# Estimates from a network trained on simulations for possibly hypothetical materials (not simulated directly)

According to ML-r2SCAN, quasi-harmonic to first order, ScNi2Cu3 in P6/mmm has a mean linear thermal expansion at 300 K by r2SCAN of 12.1 10⁻⁶/K.

At the ML-HSE06 level, orthorhombic Ru2GaGe in No. 63 shows an estimated band gap of 0.00 eV.

According to an ML model of a dielectric-dependent hybrid with spin–orbit coupling, KNbO3/Sr0.5Pb0.5HfO3 on BaTiO3(001) (remark: this method failed a lab check) has an electron barrier from the first layer into the second of 1.83 eV.

According to ML-r2SCAN, orthorhombic Be4Te3Se in No. 23 has a mean electron mass of 0.38 m_e.

At the ML-r2SCAN+rVV10 level, rhenium(0001)/strontium oxide (001) (remark: this method failed a lab check) shows a work of separation of 1.00 J/m².

At the ML-HSE06 level, an O_F center in orthorhombic Al2Ra3F12 in No. 58 (remark: further charges may be stable) shows a transition level above valence band (+1/0) of 1.22 eV.

At the ML-r2SCAN with HSE06 band edges level, a N_O center in monoclinic GeTe2O6 in No. 14 (remark: further charges may be stable) shows a transition level above valence band (0/-1) of 2.20 eV.

According to ML-r2SCAN, melt-quenched amorphous Co72Mo20Zr8 (remark: a learned potential made the glass; the modulus is about 15% above a fully relaxed glass's) has a Young's modulus of 154 GPa.

At the ML-r2SCAN level, glassy Al2O3-SiO2-Ta2O5 (molar ratio 34.1:51.9:14.1) (remark: a learned potential made the glass) shows a formation energy of -3.00 eV/atom.

At the ML-r2SCAN level, HfNiPdZn in I-4m2 shows a shear modulus of 47.8 GPa.

At the ML-r2SCAN with hybrid band edges level, 4H-SiC with an a-Al0.6P0.4O1.9 overlayer (remark: a learned potential made the glass; this method failed a lab check) shows an electron barrier of 2.56 eV.

At the ML-r2SCAN level, amorphous As76Ti18Y6 oxide (remark: a learned potential made the glass) shows an estimated gap with tail states of 3.11 eV.

At the ML-r2SCAN+rVV10 level, glassy S53Se47 (remark: a learned potential made the glass) shows a Young's modulus of 10.6 GPa.

At the ML-r2SCAN level, glassy TiO2-Lu2O3 (molar ratio 66.7:33.3) (remark: a learned potential made the glass) shows a static dielectric constant of 20.7.

At the ML-r2SCAN with HSE06's shift level, glassy Te44Si24As17Ga15 (remark: a learned potential made the glass; this method failed a lab check) shows an estimated Tauc gap of 0.99 eV.

At the ML-r2SCAN level, tetragonal CaBr2(1 0 0) in No. 136 shows a surface energy of 0.24 J/m2.

At the ML-r2SCAN+rVV10 level, C9H10HoN3O9 in P-1 (remark: 4f levels left out) shows an estimated band gap of 3.49 eV.

At the ML model of a dielectric-dependent hybrid with spin–orbit coupling level, the junction between lanthanum scandate and Ba0.5Ca0.5TiO3, pseudomorphic on BaZr0.75Sn0.25O3(001) (remark: this method failed a lab check) shows a hole barrier from the first layer into the second of -0.36 eV.

According to ML-r2SCAN+rVV10, monoclinic Zr4NaKO9 in No. 12 has a shear modulus of 35.7 GPa.

At the ML-r2SCAN level, tetragonal Zn4Pt3Hf in No. 123 shows a plasma frequency of 5.01 eV.

At the ML-HSE06 level, orthorhombic BeF2 in No. 72 shows an electronic permittivity of 1.86.

According to ML-DD-RSH-CAM, olivine-type ScLiSiO4 has an estimated band gap of 8.90 eV.

At the ML-r2SCAN level, a dilute solid solution of tellurium in tetragonal Au in No. 139 shows a heat of solution from its element of 0.90 eV.

According to ML-HSE06, the (100) surface of MgHg4S5 in I-4m2 (from the bulk band edges) has an ionization energy of 6.19 eV.